These calculated values have been blurred a little, so none is exact.

What does approximate PBE0 give for the (2+/+) charge transition level above the VBM of a S–C defect pair (S_O–C_Si) in quartz (silicon dioxide) (No. 154) (remark: C_Si–S_O can rearrange into a lower defect; the host may rearrange around C_Si–S_O(+2))? 1.7 eV.
For the (+/0) charge transition level above the VBM for Sc incorporated on the Hf sublattice in hafnium dioxide (No. 29) (remark: the host may rearrange around Sc_Hf(+1)), the approximate r2SCAN value is -0.47 eV.
With exchange and correlation described by approximate r2SCAN, the (+/0) charge transition level above the VBM for a Si–Ca defect pair (Si_Al–Ca_Al) in corundum (aluminium oxide) is about -0.1 eV.
We consider Zr on Si's site next to interstitial O in alpha-quartz SiO2 (P3221), for which the approximate PBE0 (2+/+) charge transition level above the VBM is about 1.76 eV.
Approximate r2SCAN predicts the (+/-) charge transition level above the VBM for an O–H defect pair (O_i–H_i) in cubic yttrium(III) oxide (No. 206) to be about 0.90 eV.
As for a Si–Al defect pair (Si_Y–Al_Y) in cubic yttrium(III) oxide (No. 206), the (+/-) charge transition level above the VBM with approximate r2SCAN comes out at 4.1 eV.
When Ca on Al's site next to O on N's site in wurtzite AlN (P63mc) is treated with approximate r2SCAN, the (+/0) charge transition level above the VBM is about 0.2 eV.
For reference, the approximate HSE06 (+/0) charge transition level above the VBM for a Si–N defect pair (Si_Al–N_O) in alpha-aluminium oxide is about 2.7 eV.
Result for La on Hf's site next to N on O's site in HfO2 (Pca21), approximate PBE0 level, (2+/+) charge transition level above the VBM: 2.4 eV.
When an O–H defect pair (O_i–H_i) in bixbyite yttrium(III) oxide is treated with approximate HSE06, the (2+/+) charge transition level above the VBM is about 0.2 eV.
In approximate PBE0, the (0/-) charge transition level above the VBM associated with La incorporated on the Ca sublattice in calcium fluoride (No. 225) (remark: the host may rearrange around La_Ca(-1)) is about 9.18 eV.
As for a vacancy–F defect pair (v_Zr–F_O) in zirconium orthosilicate (No. 141) (remark: the host may rearrange around F_O–v_Zr(+2); a lower state of F_O–v_Zr(+2) may be missing; the host may rearrange around F_O–v_Zr(+1)), the (2+/+) charge transition level above the VBM with approximate HSE06 comes out at about 0.98 eV.
The value we adopt for the approximate HSE06 (4+/3+) charge transition level above the VBM of Ge on Al's site next to a vacancy of N in wurtzite AlN (P63mc) (remark: Ge_Al–v_N(+4) may not be converged; at or just beyond a band edge in HSE06) is -0.63 eV.
The approximate HSE06 data give the (0/-) charge transition level above the VBM for a N–N defect pair (N_S–N_S) in 2H-tungsten disulphide (remark: N_S–N_S(-1) has its parts in two layers) as about 0.47 eV.
The (+/0) charge transition level above the VBM for La on Zr's site next to Y on Zr's site in monoclinic ZrO2 (P21/c) (remark: the host may rearrange around La_Zr–Y_Zr(+1)), according to approximate r2SCAN, is about 0.0 eV.
Approximate HSE06 (4+/2+) charge transition level above the VBM for a vacancy–C defect pair (v_O–C_O) in α-aluminium oxide (No. 167) (remark: C_O–v_O(+4) may not be converged): 1.7 eV.
Going by approximate r2SCAN, the (0/-) charge transition level above the VBM for a Mn–Li defect pair (Mn_Ga–Li_Ga) in wurtzite gallium(III) nitride should be 1.6 eV.
